Machine-learning estimates for known or invented materials.

Formula & Space group & Theory & Optical anisotropy Δn (589 nm) \\
\hline
U3Cs4Si4Se17 & Cm & ML-r2SCAN+U shifted to the HSE06 gap & 0.213 \\
Ag3TeF & R3 & ML-r2SCAN shifted to the HSE06 gap & 0.207 \\
Au2CuTlCs2O6 & I41/amd & ML-r2SCAN shifted to the HSE06 gap & 0.42 \\
Fe2VBaAs2O12 & C2/m & ML-r2SCAN+U shifted to the HSE06 gap & 0.181 \\
K2VTe3 (potassium vanadium telluride) & P-1 & ML-r2SCAN+rVV10 shifted to the HSE06 gap & 0.97 \\
CaBO5As & P-1 & ML-r2SCAN shifted to the HSE06 gap & 0.044 \\
TiEr3Dy6CeGe2S20 & P3 & ML-r2SCAN shifted to the HSE06 gap & 0.071 \\
Cu2Al3CrS8 & R-3m & ML-r2SCAN shifted to the HSE06 gap & 0.095 \\
U2KLiO2Se2 & P-4m2 & ML-r2SCAN shifted to the HSE06 gap & 0.45 \\
SnGa2GeN4 & I-42m & an ML model of an independent-particle absorption spectrum (r2SCAN, shifted to G0W0's gap) & 0.152 \\
KSrBiBr6 (potassium strontium bismuth bromide) & P-31c & ML-r2SCAN shifted to the HSE06 gap with spin–orbit coupling & 0.026 \\
CaCuTiAs3O12 & R3c & ML-r2SCAN shifted to the HSE06 gap & 0.041 \\
Na2SrHfO4 (sodium strontium hafnium oxide) & P2/m & ML-r2SCAN shifted to the HSE06 gap & 0.097 \\
K4HgMo3O12 & C2/c & ML-r2SCAN shifted to the HSE06 gap & 0.066 \\
Lu3Al2TiO9 (lutetium aluminum titanium oxide) & C2/m & ML-r2SCAN+U shifted to the HSE06 gap & 0.075 \\
ZrBaSe2S & Pnma & ML-r2SCAN+rVV10 shifted to the HSE06 gap & 0.32 \\
Rb2KMg2F7 (rubidium potassium magnesium fluoride) & C2/m & ML-r2SCAN+U shifted to the HSE06 gap & 0.0018 \\
VPbO3 (vanadium lead oxide) & Pnma & ML-r2SCAN+U shifted to the HSE06 gap & 0.159 \\
AgBTe2 & Pna21 & ML-r2SCAN shifted to the HSE06 gap & 0.180 \\
Cu2CoF6 & P-1 & ML-r2SCAN+U shifted to the HSE06 gap & 0.192 \\
Na4CrF6 (sodium chromium fluoride) & P4/mmm & ML-r2SCAN+U shifted to the HSE06 gap & 0.0132 \\
Ca2Ba2Rb2P4O15 & C2/c & ML-r2SCAN shifted to the HSE06 gap & 0.0128 \\
Al2Sr3O5Br2 & P212121 & ML-r2SCAN shifted to the HSE06 gap & 0.0065 \\
Al6B20C4O45 & P21/c & ML-r2SCAN shifted to the HSE06 gap & 0.098 \\
V5Si6W11O48 & P1 & ML-r2SCAN+U shifted to the HSE06 gap & 0.49 \\
Ga2BeTeSe3 & P1 & ML-r2SCAN+rVV10 shifted to the HSE06 gap & 0.084 \\
C12H14N2O3 & P-1 & ML-r2SCAN+rVV10 shifted to the HSE06 gap & 0.47 \\
C2H6ClPdTe & P21/c & ML-r2SCAN+rVV10 shifted to the HSE06 gap & 0.62 \\
Na2La2SiSe6 & C2/m & ML-r2SCAN+rVV10 shifted to the HSE06 gap & 0.199 \\
MnTi2O6 (manganese titanium oxide) & I41md & ML-r2SCAN+U shifted to the HSE06 gap & 0.126 \\
Sr2LaTaTe6 (strontium lanthanum tantalum telluride) & P21/c & ML-r2SCAN shifted to the HSE06 gap & 0.45 \\
WSe4Cl & P-1 & ML-r2SCAN+rVV10 shifted to the HSE06 gap & 0.86 \\